Crystal & Space group & Functional & Zero-point vibrational energy [meV per atom] \\
\hline
orthorhombic TiO$_{7}$Cl$_{2}$ & No. 36 & ML-r2SCAN+rVV10 & 80 \\
orthorhombic RhSn$_{4}$Cd$_{2}$ZnCa$_{2}$ & No. 36 & ML-r2SCAN+rVV10 & 21.1 \\
cubic palladium bismuth boride (Pd$_{21}$BiB$_{20}$) & No. 221 & ML-r2SCAN & 61.2 \\
orthorhombic magnesium scandium gallium sulfide (MgScGaS$_{4}$) & No. 62 & ML-r2SCAN & 42.2 \\
Bi3TaO7 & C2221 & ML-r2SCAN & 52.5 \\
tetragonal Pt$_{2}$SeO & No. 115 & ML-r2SCAN & 43.9 \\
KMg(BH4)3 & Pna21 & ML-r2SCAN & 193 \\
orthorhombic Zr$_{6}$Ba$_{2}$PC$_{2}$N & No. 21 & ML-r2SCAN+rVV10 & 43.9 \\
trigonal chromium uranium oxide (Cr$_{2}$UO$_{6}$) & No. 162 & ML-r2SCAN+U & 70.6 \\
triclinic Co$_{9}$Fe$_{3}$Mn$_{2}$As$_{6}$O$_{32}$ & No. 1 & ML-r2SCAN+U & 71.5 \\
trigonal indium gallium nitride (InGa$_{5}$N$_{6}$) & No. 156 & ML-r2SCAN & 75 \\
triclinic Ag$_{5}$Ga$_{5}$Cd$_{6}$Sr$_{4}$Se$_{20}$ & No. 2 & ML-r2SCAN+rVV10 & 23.2 \\
Sr4PdO6 & R-3c & ML-r2SCAN & 51.7 \\
NaBrO3 & R3c & ML-r2SCAN & 60.2 \\
cubic sodium lithium copper phosphide (Na$_{4}$Li$_{7}$CuP$_{4}$) & No. 215 & ML-r2SCAN+rVV10 & 46.2 \\
Hf3Ni2Si3 & Cmcm & ML-r2SCAN & 41.1 \\